A: BiKTe2 has an ML-estimated thermal conductivity of 0.77 W/(m K).
As a reference point, Li4MgP2 has an ML-estimated total thermal conductivity of 0.0307 W/(cm K).
Recall that the ML-estimated thermal conductivity of Zn0.83Hg0.17Te is 1.64 W/(m K).
Ti0.92Se0.92Te0.08 (RT): ML-estimated thermal conductivity = 3.6 W/(m K)